Estimates, from a fitted model

ML-estimated band gap E_g [eV]
La2Ir2Si0.95Ge0.05O9 is 0.89
Cr5ZnDy3O13 is 2.95
Ca4P2I3 is 2.36
Ag3SBr0.26I0.74 is 1.02
Sn0.16Ca0.84S is 2.91
TlScO2 (space group P6_3/mmc) is 2.51
PrZnP0.95As0.05O is 1.96
Ba3Sb1.5P0.5 is 0.81
Al2MoSe3O12 is 3.48
Li0.6K0.4F is 11.64
Ca5Nb4Ga6O24 is 3.84
In5Cd4RbTe12 is 1.37
LaHg3P3 is 0.51
Rb0.31Cs0.69SbI3 is 1.47
Bi14In4Sr6O33 is 2.75
HfLi0.0018Se2Cu0.1782 is 0.82
Nd2Zr1.98Ti0.02O7 is 4.67
Ge2H2O is 2.45
Sr2HoBi0.05Sb0.95S6 is 1.76
SrCsAsS4 is 2.87
CrSbTeS3 is 0.84
CdS0.7O0.3 is 2.08
AsH8N4Cl is 4.90
GaSr2NaSe3S is 2.83